# Neural-network predictions for real and hypothetical materials (not first-principles results)

Q: What does ML-HSE06 + spin-orbit coupling give for the interface of GaAs with In0.5625Al0.3125Ga0.125P, strained to InP0.875Sb0.125 (001) (remark: this method failed a lab check)?
A: The hole barrier from the first layer into the second is 0.60 eV.

Task: estimate the ML-HSE06 + spin-orbit coupling result for Al0.125Ga0.875As/Si on AlP0.75Sb0.25(001) (remark: this method failed a lab check).
Answer: hole barrier from the first layer into the second 0.09 eV

Q: What does ML-HSE06 + spin-orbit coupling give for the interface of Al0.9375Ga0.0625P0.25Sb0.75 with GaAs0.3125P0.6875, strained to Al0.9375Ga0.0625Sb (001) (remark: this method failed a lab check)?
A: The hole barrier from the first layer into the second is -0.13 eV.

Task: estimate the ML-HSE06 + spin-orbit coupling result for In0.5Al0.0625Ga0.4375As/In0.5Al0.5Sb on InAs(110) (remark: this method failed a lab check).
Answer: hole barrier from the first layer into the second -0.52 eV

Q: What does ML-HSE06 + spin-orbit coupling give for the interface of In0.0625Al0.9375As0.6875P0.3125 with Si0.90625Sn0.09375, strained to Si (001) (remark: this method failed a lab check)?
A: The hole barrier from the first layer into the second is -0.57 eV.

Q: What does ML-HSE06 + spin-orbit coupling give for the interface of In0.5625Al0.4375As with In0.0625Al0.1875Ga0.75Sb, strained to In0.875Al0.125As (001) (remark: this method failed a lab check)?
A: The hole barrier from the first layer into the second is -0.80 eV.

Q: What does ML-HSE06 + spin-orbit coupling give for the interface of In0.5625Ga0.4375As0.0625P0.9375 with InP, strained to In0.25Ga0.75P (001) (remark: this method failed a lab check)?
A: The hole barrier from the first layer into the second is -0.11 eV.

Q: What does ML-HSE06 + spin-orbit coupling give for the interface of In0.625Al0.375Sb0.5625P0.4375 with In0.6875Al0.3125As, strained to InP (110) (remark: this method failed a lab check)?
A: The hole barrier from the first layer into the second is 0.41 eV.

Q: What does ML-HSE06 + spin-orbit coupling give for the interface of GaAs0.625P0.375 with GaAs0.3125P0.6875, strained to InP (001) (remark: this method failed a lab check)?
A: The hole barrier from the first layer into the second is 0.07 eV.

Task: estimate the ML-HSE06 + spin-orbit coupling result for the interface of Al0.9375Ga0.0625Sb with InAs0.9375Sb0.0625, strained to Al0.9375Ga0.0625Sb (001) (remark: this method failed a lab check).
Answer: hole barrier from the first layer into the second 0.09 eV

Task: estimate the ML-HSE06 + spin-orbit coupling result for Zn0.4375Cd0.5625Se/AlAs0.8125P0.1875 on InP(001) (remark: this method failed a lab check).
Answer: hole barrier from the first layer into the second -0.49 eV

Task: estimate the ML-HSE06 + spin-orbit coupling result for the interface of Hg0.1875Mg0.8125Te with Cd0.125Mg0.875Te, strained to CdTe (001) (remark: this method failed a lab check).
Answer: hole barrier from the first layer into the second 0.16 eV

Q: What does ML-HSE06 + spin-orbit coupling give for the interface of InP0.6875Sb0.3125 with Al0.5Ga0.5As0.25Sb0.75, strained to GaAs (001) (remark: this method failed a lab check)?
A: The hole barrier from the first layer into the second is -0.15 eV.

Q: What does ML-HSE06 + spin-orbit coupling give for Si0.8125Ge0.1875/In0.0625Al0.9375P on Si(001) (remark: this method failed a lab check)?
A: The hole barrier from the first layer into the second is 0.79 eV.

Q: What does ML-HSE06 + spin-orbit coupling give for Hg0.125Cd0.875Te/MgTe on CdTe(001) (remark: this method failed a lab check)?
A: The hole barrier from the first layer into the second is 0.74 eV.

Q: What does ML-HSE06 + spin-orbit coupling give for Al0.3125Ga0.6875As0.9375Sb0.0625/InAs on In0.77Ga0.23P(110) (remark: this method failed a lab check)?
A: The hole barrier from the first layer into the second is -0.34 eV.